# Predictions of a model fitted to DFT for real and hypothetical materials (not calculations)

ML-DFT (r2SCAN) predicts that crystalline W3YN4/ZrO2 (remark: a learned potential made the glass) has a unrelaxed work of separation of 2.3 J/m².

ML-DFT (r2SCAN) predicts that crystalline W3TiN4/Al2O3, with 2 interfacial O atoms per nm² (remark: a learned potential made the glass) has a unrelaxed work of separation of 2.8 J/m².

ML-DFT (r2SCAN) gives largely disordered Pb3Ru on amorphous ZrO2 (remark: a learned potential made the glass) a unrelaxed work of separation of 0.3 J/m².

ML-DFT (r2SCAN) gives Ca3Au/ZrO2 (remark: a learned potential made the glass) a unrelaxed work of separation of 3.1 J/m².

ML-DFT (r2SCAN) predicts that La3W/ZrO2 (remark: a learned potential made the glass) has a unrelaxed work of separation of 3.6 J/m².

ML-DFT (r2SCAN) predicts that Cd3Os/Al2O3 (remark: a learned potential made the glass) has a unrelaxed work of separation of 0.6 J/m².

ML-DFT (r2SCAN) gives largely disordered AuZr on amorphous ZrO2 (remark: a learned potential made the glass) a unrelaxed work of separation of 3.9 J/m².

ML-DFT (r2SCAN) predicts that AlLa on amorphous ZrO2 with 2 O/nm² between them (remark: a learned potential made the glass) has a unrelaxed work of separation of 3.5 J/m².

ML-DFT (r2SCAN) predicts that Al3Co/HfO2 (remark: a learned potential made the glass) has a unrelaxed work of separation of 1.9 J/m².

ML-DFT (r2SCAN) gives Al3Ca/Al2O3 (remark: a learned potential made the glass) a unrelaxed work of separation of 1.7 J/m².

ML-DFT (r2SCAN) gives WNi/Al2O3, with 2 interfacial O atoms per nm² (remark: a learned potential made the glass) a unrelaxed work of separation of 2.1 J/m².

ML-DFT (r2SCAN) gives Nb3Pt/HfO2 (remark: a learned potential made the glass) a unrelaxed work of separation of 3.0 J/m².

ML-DFT (r2SCAN) predicts that Ta3Al/HfSiO4 (remark: a learned potential made the glass) has a unrelaxed work of separation of 1.6 J/m².

ML-DFT (r2SCAN) predicts that crystalline TiAlN2/ZrO2, with 4.5 interfacial O atoms per nm² (remark: a learned potential made the glass) has a unrelaxed work of separation of 5.5 J/m².

ML-DFT (r2SCAN) predicts that crystalline W3Lu on amorphous ZrO2 (remark: a learned potential made the glass) has a unrelaxed work of separation of 4.1 J/m².

ML-DFT (r2SCAN) gives MoNb on amorphous SiO2 (remark: a learned potential made the glass) a unrelaxed work of separation of 2.0 J/m².

ML-DFT (r2SCAN) gives BeZr/SiO2 (remark: a learned potential made the glass) a unrelaxed work of separation of 3.0 J/m².

ML-DFT (r2SCAN) predicts that Ru3Hf on amorphous ZrO2 (remark: a learned potential made the glass) has a unrelaxed work of separation of 3.0 J/m².

ML-DFT (r2SCAN) gives Al3Sn/ZrO2 (remark: a learned potential made the glass) a unrelaxed work of separation of 1.8 J/m².

ML-DFT (r2SCAN) gives Ag3Y/Al2O3 (remark: a learned potential made the glass) a unrelaxed work of separation of 1.9 J/m².

ML-DFT (r2SCAN) gives crystalline TiBaC2/ZrO2 (remark: a learned potential made the glass) a unrelaxed work of separation of 2.8 J/m².

ML-DFT (r2SCAN) predicts that RuSc/HfO2 (remark: a learned potential made the glass) has a unrelaxed work of separation of 3.8 J/m².

ML-DFT (r2SCAN) gives largely disordered Ni3Hf/Al2O3, with 4.5 interfacial O atoms per nm² (remark: a learned potential made the glass) a unrelaxed work of separation of 3.3 J/m².

ML-DFT (r2SCAN) predicts that Mo3Zn/SiO2 (remark: a learned potential made the glass) has a unrelaxed work of separation of 0.8 J/m².

ML-DFT (r2SCAN) gives BaZr on amorphous SiO2 (remark: a learned potential made the glass) a unrelaxed work of separation of 2.6 J/m².

ML-DFT (r2SCAN) gives MoPt on amorphous HfSiO4 with 7 O/nm² between them (remark: a learned potential made the glass) a unrelaxed work of separation of 1.4 J/m².

ML-DFT (r2SCAN) predicts that Mg3Si on amorphous Al2O3 (remark: a learned potential made the glass) has a unrelaxed work of separation of 1.8 J/m².

ML-DFT (r2SCAN) predicts that Ni3Re/Al2O3 (remark: a learned potential made the glass) has a unrelaxed work of separation of 1.5 J/m².

ML-DFT (r2SCAN) gives Fe3Ta/ZrO2 (remark: a learned potential made the glass) a unrelaxed work of separation of 3.0 J/m².

ML-DFT (r2SCAN) predicts that crystalline Nb3W/ZrO2 (remark: a learned potential made the glass) has a unrelaxed work of separation of 3.4 J/m².

ML-DFT (r2SCAN) gives crystalline Hf3TaN4 on amorphous Al2O3 (remark: a learned potential made the glass) a unrelaxed work of separation of 1.0 J/m².

ML-DFT (r2SCAN) gives largely disordered Ba3Ir/ZrO2 (remark: a learned potential made the glass) a unrelaxed work of separation of 3.0 J/m².